Neural-network predictions for possibly hypothetical materials (not first-principles results):

Formula & Symmetry & System & Theory & Remark & Result \\
\hline
Ba$_{24}$GeNb$_{15}$O$_{64}$ & R3m, #160 & - & ML-r2SCAN meta-GGA & - & phonon-limited resistivity at 300 K 126 μΩ cm \\
cubic GaP(110) on a rock-salt LiF(100) substrate, lattice match 2 & - & - & ML-r2SCAN+rVV10 with HSE06 band edges & - & valence offset (film less substrate) 4.9 eV \\
SrVO$_{3}$/BAs(110) & - & - & ML-r2SCAN meta-GGA & - & interface energy -0.3 J/m² \\
YZnAsO & R-3m, #166 & oxygen-on-arsenic antisite (OAs), under the most favorable growth conditions for the defect & ML-r2SCAN with HSE06 band edges & further charges may be stable & formation energy with Fermi level in mid gap 1.4 eV \\
Ba$_{2}$SrSb$_{2}$ & P2$_{1}$/c, #14 & (100) surface plane, from the bulk band edges & ML-r2SCAN+rVV10 & - & ionization energy 3.6 eV \\
CaMg$_{11}$Rh & C2/m, #12 & - & ML-r2SCAN meta-GGA & - & predicted band gap 0.0 eV \\
orthorhombic Ca$_{2}$SnO$_{4}$(111)/trigonal PtS$_{2}$(0001) interface & - & - & ML-r2SCAN+rVV10 & this method failed a lab check & work of separation 0.4 J/m² \\
In$_{x}$Ga$_{1-x}$As (x = 0.375)/In$_{x}$Al$_{1-x}$P (x = 0.8125) on InP(001) & - & - & ML-HSE06 + SOC & this method failed a lab check & electron barrier from the first layer into the second 0.5 eV \\
InAs$_{1-x}$P$_{x}$ (x = 0.1875)/In$_{x}$Al$_{1-x}$As (x = 0.8125) on GaSb(001) & - & - & ML-HSE06 + SOC & this method failed a lab check & electron barrier from the first layer into the second 0.2 eV \\
Ag$_{2}$SnCl$_{6}$ & R-3, #148 & - & ML-HSE06 hybrid DFT & - & electronic permittivity 3.4 \\
RhBi/AlGaN$_{2}$(0001) & - & - & ML-r2SCAN with HSE06 band edges & this method failed a lab check & electron barrier 1.2 eV \\
BaZr$_{x}$Ge$_{1-x}$O$_{3}$ (x = 0.25)/LaScO$_{3}$ on NdScO$_{3}$(001) & - & - & an ML model of a dielectric-dependent hybrid + SOC & this method failed a lab check & electron barrier from the first layer into the second 2.6 eV \\
Pm-3n W(100) on P2/c ScNbO4(010) & - & - & ML-r2SCAN+rVV10 with HSE06 band edges & this method failed a lab check & electron barrier 0.9 eV \\
TiFe$_{3}$ & Pmmn, #59 & (121) surface plane & ML-r2SCAN meta-GGA & - & work function 4.4 eV \\
Ra$_{7}$SiO$_{4}$(BO$_{3}$)$_{3}$Br & P6$_{3}$mc, #186 & - & ML-r2SCAN meta-GGA & - & predicted band gap 4.0 eV \\
Tl$_{2}$BaSnS$_{4}$ & I-42m, #121 & - & ML-r2SCAN+rVV10 & - & electron effective mass 0.5 electron masses \\